formula	space group	system	functional	remark	acceptor level (0/-1) above E_v [eV]
ZrSnS3	Pnma	N on S's site	ML-HSE	further charges may be stable	0.04
barium strontium oxide Ba2SrO3	Immm	Li(Sr)	ML-r2SCAN with HSE06 band edges	further charges may be stable	0.52
Au2HfS3	P-3m1	Mg on S's site	ML-HSE	further charges may be stable	1.21
La2Y2Se3O3	I-4m2	N(Se)	ML-r2SCAN with HSE06 band edges	further charges may be stable	0.88